ordered GeTe0.75S0.25 (space group R3m) was studied in ML-r²SCAN, where its F_vib including zero-point energy at 100 K equals 13.4 meV/atom.
Within ML-r²SCAN, Y2AgAlS5 (space group Cmc2_1) is found to have a maximum longitudinal piezoelectric voltage coefficient of 49 mV m/N.
BiCoNiIr3 (space group P4_2/nnm) was studied in ML-r²SCAN, where its saturation magnetisation μ_0M_s equals 0.339 T.
Sr2MnWO6 (space group P2_1/c) (at a temperature of 300 K) was studied in ML-r2SCAN+U, where its κL along c equals 2.95 W m-1 K-1.